Machine-learning estimates, not calculations

With ML-predicted hybrid DFT (HSE06), we obtain for W on Hf's site next to W on Hf's site in monoclinic HfO2 (P21/c) (remark: shallow levels aren't counted) a transition level above valence band (+3/+2) of 2.56 eV.

With estimated hybrid DFT (HSE06), we obtain for a defect pair of Sc at the Ti position and W at the Ti position in antiferrodistortive SrTiO₃ (remark: shallow levels aren't counted) a transition level above valence band (+1/0) of 3 eV.

With ML-estimated DFT (r2SCAN), we obtain for vacancy-mediated Zr diffusion on the B sublattice in zinc-blende BAs (charge state 0) a migration barrier of 3.79 eV.

With ML-DFT (r2SCAN), we obtain for vacancy-mediated Mn diffusion on the N sublattice in rock-salt ZrN a migration barrier of 3.68 eV.

Calculations on Nb on Hf's site next to Ni on Si's site in HfSiO4 (I41/amd) with estimated hybrid DFT (HSE06) (remark: shallow levels aren't counted) yield a transition level above valence band (-1/-2) of 4.55 eV.

With surrogate hybrid DFT (HSE06), we obtain for Be on Zr's site next to W on Zr's site in monoclinic ZrO2 (P21/c) a binding energy (positive if they attract) (Be_Zr(-2) + W_Zr(0) → Be_Zr–W_Zr(-2)) of 0.2 eV.

Calculations on a defect pair of Se at the S position and an interstitial F atom in 2H-MoS₂ with surrogate hybrid DFT (HSE06) yield a binding energy (positive if they attract) (Se_S(0) + F_i(-1) → Se_S–F_i(-1)) of -0.03 eV.

Calculations on a defect pair of B at the Ga position and Te at the N position in hexagonal GaN with ML-estimated hybrid DFT (HSE06) yield a binding energy (positive if they attract) (Fermi level at the valence band's top) of 1.41 eV.